Rough figures, taken from calculations and perturbed at random

formula, system, functional, remark, 0/-1 thermodynamic level (from VBM) [eV]
monoclinic HfO2, Sc substituting for Hf directly beside an extra F atom between lattice sites, approximate HSE06, Sc_Hf–F_i(0) can rearrange into a lower defect; the host may rearrange around Sc_Hf–F_i(0); the host may rearrange around Sc_Hf–F_i(-1); Sc_Hf–F_i can rearrange into a lower defect, 1.42